Output of a DFT surrogate for real and hypothetical materials (not calculations).

ML-r²SCAN run on AlGa4LuLa2O12 (space group Ibca) finished: bulk modulus K = 166 GPa
ML-r²SCAN and HSE06 run on MgLi2H4 (space group Cmmm) finished: ion-clamped dielectric constant = 3.17
an ML model of a dielectric-dependent hybrid+SOC run on YInO3/Ba0.5Sr0.5Zr0.25Sn0.75O3 heterojunction grown on BaTiO3(001) (remark: this method failed a lab check) finished: CBO (second layer − the first layer) = -0.33 eV
ML-r²SCAN run on RhTlTeO6 (space group P-31c), temperature: 300 K finished: lattice thermal conductivity κl in the absence of isotopic disorder = 7.5 W/(m K)
ML-r²SCAN on a learned potential's paths run on Zn3Ca2S5 (space group Cmmm), Ca_i migration, ion charge: 2, path: the easiest finished: activation barrier for hopping = 0.75 eV
ML-HSE06 on a learned potential's paths run on In7MnCa7S15 (space group P-1), V_Ca migration, ion charge: 1, path: the easiest finished: activation barrier for hopping = 1.42 eV
ML-r²SCAN+rVV10 run on amorphous La55Mg26Zr11Hf8 oxide (remark: a learned potential made the glass) finished: ΔEf = -3.52 eV atom⁻¹
an ML model of a dielectric-dependent hybrid+SOC run on Y0.5Bi0.5InO3/NaTaO3 on NaTaO3(001) (remark: this method failed a lab check) finished: VBO (first layer − the second layer) = 1.25 eV
ML-r²SCAN run on 6H-Ta2SrBa3O9, (10-14) facet finished: valence band maximum below the vacuum level = 5.03 eV
ML-r²SCAN+rVV10 run on amorphous Si-Al-O-N (cation ratio Si:Al = 77:23, N/(N+O) = 0.12) (remark: a learned potential made the glass) finished: ΔEf = -2.72 eV atom⁻¹
ML-r²SCAN with HSE06 band edges run on barium magnesium niobate (Ba3MgNb2O9) (space group P-3m1), chlorine substitutional on oxygen (Cl_O) (remark: further charges may be stable) finished: charge-state transition level (0/+1) referenced to the VBM = 3.88 eV
ML-r²SCAN run on RuCa3LiO6 (space group R-3c), (01-12) facet, from the bulk band edges finished: valence band maximum below the vacuum level = 3.33 eV
ML-r²SCAN+U run on Cu2Mn6BaO16 (space group Cm) finished: mh* = 11.0 m₀
ML-r²SCAN run on Ga4Au3La2Ge (space group P-4m2), neutral lanthanum vacancy (V_La), La-rich finished: energy of formation = 4.21 eV
ML-HSE06 run on amorphous Si-Ta-Ti-O-N (cation ratio Si:Ta:Ti = 60:32:8, N/(N+O) = 0.28) (remark: a learned potential made the glass) finished: predicted bandgap with tail states = 3.26 eV
ML-r²SCAN run on Pt6IrGa2Y (space group C2/m) finished: formation enthalpy = -0.66 eV atom⁻¹
ML-r²SCAN run on solid solution of chromium in titanium at a temperature of 500 K finished: grain boundary segregation free energy = -0.18 eV
ML-r²SCAN on a learned potential's paths run on HfIn2O5 (space group P-1), V_Hf migration, ion charge: 3, path: the easiest finished: activation barrier for hopping = 3.06 eV
ML-r²SCAN run on solid solution of tantalum in nickel at a temperature of 800 K finished: grain boundary segregation free energy = -0.50 eV
ML-HSE06 run on KYTe2O6 (space group Pnma), (100) facet, from the bulk band edges finished: valence band maximum below the vacuum level = 6.05 eV
ML-r²SCAN+rVV10 run on amorphous Te46Se54 (remark: a learned potential made the glass) finished: density ρ = 5.09 g/cm3
ML-r²SCAN run on ZrV7O12 (space group R-3) finished: electron-phonon resistivity at 300 K = 129 uOhm cm
ML-r²SCAN run on Sr2BiGaO6 (space group P21/c) finished: mh* = 2.22 m₀
ML-HSE06 run on AgInS2 (AIS) (space group I-42d, no. 122), Nd replacing Ag (remark: further charges may be stable; 4f levels left out) finished: charge-state transition level (0/+1) referenced to the VBM = 1.46 eV